Estimates, from a fitted model

# ML-estimated lattice thermal conductivity [W/(m K)]; ML-estimated θ_D [K]; ML-estimated formation enthalpy [eV/atom]
K₁.₇Cs₀.₃Re₃S₆ is 2.55 190 -0.84
YbHg₂Sb₂ is 1.23 150 -0.42
Te7Ge4Pb is 0.66 150 -0.18
CoSi0.92Ge0.08 is 7.0 600 -0.46
Y₀.₇Sc₀.₃N is 10.7 650 -2.00
CuPbSe2 is 1.68 160 -0.32
Pr₀.₃₆La₀.₅₄Rh₄Sb₁₂ [No. 204] is 1.95 260 -0.46
Pd₆BiSb is 1.17 210 -0.38